According to ML-r2SCAN+rVV10, amorphous Ge14S57Se29 (remark: a learned potential made the glass) has a volumetric mass density of 2.96 g cm⁻³.

According to an ML model of a dielectric-dependent hybrid with spin–orbit coupling, SrHfO3/LaAl0.25Sc0.75O3 on KNbO3(001) (remark: this method failed a lab check) has an E_v(SrHfO3) - E_v(LaAl0.25Sc0.75O3) of -0.56 eV.

According to an ML model of a dielectric-dependent hybrid with spin–orbit coupling, the KTaO3/LaY0.5Al0.5O3 interface on a (001) LSAT substrate (remark: this method failed a lab check) has an E_c(LaAl0.5Y0.5O3) - E_c(KTaO3) of 3.11 eV.

At the ML-r2SCAN level, LaMgInSn [I4/mmm, #139] shows a Drude plasma energy ħΩ_p of 4.46 eV.